Surrogate-model predictions

Formula & Theory & Remark & Work of separation [J m-2] \\
\hline
RuAl(100)/CaSc$_2$O$_4$(001) & ML-predicted r2SCAN+rVV10 & this method failed a lab check: work of separation & 2 \\
Sr$_4$P$_2$O(001)/ZnSiO$_3$(110) & ML-predicted r2SCAN+rVV10 & - & 1.5 \\
NbGe$_2$(0001)/LiPb(10-11) & ML-predicted r2SCAN+rVV10 & - & 1.5 \\
interface between Pb(001) and cubic perovskite-structured SrVO$_3$(110) & ML-predicted r2SCAN+rVV10 & this method has passed no lab check, and failed one on pairs that react & 0.5 \\